Output of a DFT surrogate for known or invented materials (not simulated directly):

[ML-r2SCAN+rVV10] trigonal HfSSe (space group P-3): shear modulus = 24.5 GPa
[ML-r2SCAN] tetragonal NiPt2Cu (space group I4/mmm): shear modulus = 83 GPa
[ML-r2SCAN+rVV10] monoclinic GdBi17As6Se36 (space group Pm): shear modulus = 14.5 GPa
[ML-r2SCAN+U] ScMoO4 (space group P2/c): shear modulus = 72 GPa
[ML-r2SCAN+rVV10] Be7P2S26 (space group P63): shear modulus = 14.2 GPa
[ML-r2SCAN] tetragonal Tl2Zn4InRh6 (space group P4/mmm): shear modulus = 53 GPa
[ML-r2SCAN] orthorhombic MgIr2O6 (space group Pmmn): shear modulus = 85 GPa
[ML-r2SCAN] cubic Ba2SnGeO6 (space group Fm-3m): shear modulus = 104 GPa
[ML-r2SCAN] orthorhombic Ca5Nb12Al2Bi4Sb (space group Cmcm): shear modulus = 31.4 GPa
[ML-r2SCAN] BaIrCu3Ga (space group C2/c): shear modulus = 32.1 GPa
[ML-r2SCAN] tetragonal Y2Ir5GaB2 (space group I-4): shear modulus = 91 GPa
[ML-r2SCAN] triclinic Co3Nb12WO36 (space group P1): shear modulus = 66 GPa